Output of a DFT surrogate (not simulated directly).

compound & space group & case & theory & chlorine adsorption energy calculated with the RPBE functional [eV] \\
\hline
HfVO3 & R3c & (11-20) surface & ML-RPBE & -2.12 \\